Estimates, from a fitted model

For each compound: ML-estimated mean atomic volume [Å³]; ML-estimated thermal conductivity [W/(m K)]
KNb4O8 | 12.6, 3.99
Cl₆PbTl₄ | 30, 0.317
AlPr₆Te₂ | 31, 2.83
Ge₄Mo₃Y₂ | 17.7, 3.59
Au₄Br₂CdH₄N₂ | 17.4, 0.90
Se0.02Li1.98AgBi | 19.2, 16.2
B₈CuGd₂O₁₆ | 10.1, 4.57
Sn2H3TePO3Cl2 | 18.6, 1.04
BLiP₂S₁₁Zn | 23, 1.54
KNaPrS₅Ta | 25, 0.90
BaZnZr2As0.01N3.99 | 14.9, 3.04
LiSn₃.₆Ge₀.₄Ru | 19.9, 12.7
BiC₃Cl₄I₉S | 34, 0.54
HoIn₂Si₂ | 22, 28.7
AlSc₃ | 22, 11.7
H₃K₄NaO₁₆S₄ | 13.8, 1.16
KH3S2O6 | 12.7, 1.43
As₂LaLiO₈Zn | 12.7, 1.82
BCs₃F₁₀H₃K | 16.9, 0.65
AuCl₄O₁₂Rb | 15.9, 1.33
Ta2W3Si15O15 (space group P-1) | 13.8, 4.62
Fe₂OS₂ (space group P2₁/c) | 16.2, 4.76
CsB2SbS6 | 24, 1.00
B₂Cd₃Ge₃S₁₂ | 21, 1.26
BaMn₂O₈Sc₂ (space group I4₁/acd) | 11.7, 2.41
ClK₄LiO₆ | 16.0, 0.97
GeMoO₆Te | 13.6, 2.38
GdCuS4 | 19.7, 1.81
C₆FeK₃O₆ | 16.3, 2.53
BF₃N₄Se₄ | 18.2, 1.54
KO₈P₂Ta (space group C2/m) | 14.8, 3.15
F₅Ni (space group P2₁/c) | 12.0, 3.13